Estimates from a network trained on simulations for materials that may not exist (not first-principles results).

ML-r2SCAN+rVV10 run on monoclinic Ba2MoO5 (barium molybdenum oxide) (C2) finished: shear elastic modulus = 24 GPa
ML-DFT (r2SCAN) run on (SiO2)0.648(Al2O3)0.136(TiO2)0.216 glass (remark: a learned potential made the glass) finished: energy of formation = -3.0 eV/atom
ML-r2SCAN with HSE06's shift run on amorphous Hf47Ga41Si12 oxide (remark: a learned potential made the glass; this method failed a lab check) finished: predicted E_Tauc = 5.1 eV
ML-r2SCAN and HSE06 run on monoclinic BiCrO4 (bismuth chromium oxide) (P21/c) finished: low-frequency dielectric constant = 28
ML-DFT (r2SCAN) run on (Ta2O5)0.653(GeO2)0.347 glass (remark: a learned potential made the glass) finished: static relative permittivity = 16
ML-DFT (r2SCAN) run on cubic intermetallic Al4Fe9CuW8 (P-43m) finished: predicted bandgap energy = 0.0 eV
ML-r2SCAN+rVV10 run on rhombohedral ThH2I2 (R-3m) finished: average electron effective mass = 1.7 m₀
ML-DFT (r2SCAN) run on Si0.81Sc0.19O1.482N0.282 glass (remark: a learned potential made the glass) finished: energy of formation = -2.7 eV/atom
ML-DFT (r2SCAN) run on monoclinic PdUDy4Ba2O12 (C2/m), (001) face finished: surface formation energy = 1.1 J m-2
ML-DFT (r2SCAN) run on hexagonal Rh6CaGeAs3 (P-6m2), Ge and Rh on each other's sites, charge: 0 finished: close anti-site pair energy = 2.3 eV
ML-DFT (r2SCAN) run on orthorhombic intermetallic Th3Sc3TiIn5 (Pmm2) finished: shear elastic modulus = 37 GPa
ML-r2SCAN+rVV10 run on Ge59Sb19S22 glass (at.%) (remark: a learned potential made the glass) finished: formation energy E_f = 0.0 eV/atom
ML-r2SCAN+rVV10 run on (Al2O3)0.252(SiO2)0.503(B2O3)0.147(MgO)0.098 glass (remark: a learned potential made the glass) finished: formation energy E_f = -2.9 eV/atom
ML-hybrid DFT (HSE06) run on triclinic C14H13Cl2NO4 (P-1) finished: predicted bandgap energy = 3.6 eV
ML-DFT (r2SCAN) run on monoclinic Cr3Nb8TeO32 (C2/m) finished: effective mass of a hole (m*_h) = 7 m₀
ML-DFT (r2SCAN) run on Sr2NiRuTe6 (P21212) finished: predicted bandgap energy = 0.0 eV
ML-hybrid DFT (HSE06) run on InGa3O6 (P-1), Mg on In's site (remark: further charges may be stable) finished: (0/-1) thermodynamic transition level above the valence band edge = 0.9 eV
ML-hybrid DFT (HSE06) run on triclinic SnIn2Te3Se3 (P1) finished: predicted bandgap energy = 1.1 eV
an ML model of the study of a defect (r2SCAN, against HSE06's band edges, with one trapped carrier's self-interaction removed) run on rhombohedral ScAl3O6 (scandium aluminum oxide) (R-3), Ag in an interstitial position (remark: further charges may be stable) finished: energy of formation of the defect with the Fermi energy at the gap centre, in the growth limit that favours it = 6.8 eV
ML-r2SCAN with HSE06 band edges run on TiIr on N-terminated diamond(111) (remark: this method failed a lab check) finished: electron Schottky barrier = 1.6 eV
ML-DFT (r2SCAN) run on amorphous Al51P25Si24 oxide (remark: a learned potential made the glass) finished: static relative permittivity = 5.2
ML-r2SCAN+rVV10 run on La(111)/TiO2(101) (rutile type) (remark: this method failed a lab check) finished: interface separation energy = 2.5 J m-2
ML-hybrid DFT (HSE06) run on Ba5Se4Te (Immm), interstitial Te (remark: further charges may be stable) finished: (+1/0) thermodynamic transition level above the valence band edge = 0.3 eV
ML-r2SCAN+rVV10 run on Al(111)/thortveitite-structured Sc2Si2O7(111) (remark: this method failed a lab check) finished: interface separation energy = 0.8 J m-2